Machine-learning estimates, not calculations

ML-HSE06 predicts that the Zn_Sc-Li_i complex in bixbyite scandium(III) oxide (remark: shallow levels aren't counted) has a transition level (0/2-) above E_v of 5.28 eV.

estimated HSE06 predicts that Ag on Al's site next to Si on Al's site in alpha-Al2O3 (R-3c) (remark: shallow levels aren't counted) has a donor level (+/0) above E_v of 0.93 eV.

surrogate HSE06 predicts that the Cd_Ga-Sn_Ga complex in CuAu-I ordered In0.5Ga0.5As (P-4m2, tetragonal) (alloy with ordered site occupancy) has a binding energy for (Cd_Ga-Sn_Ga)⁰ from Cd_Ga⁻ + Sn_Ga⁺ (positive means attraction) of 0.24 eV.

surrogate HSE06 predicts that the Ca_Ga-Cu_Ga complex in zinc-blende gallium(III) arsenide (F-43m, cubic) has a binding energy for (Ca_Ga-Cu_Ga)²⁻ from Ca_Ga⁻ + Cu_Ga⁻ (positive means attraction) of -0.11 eV.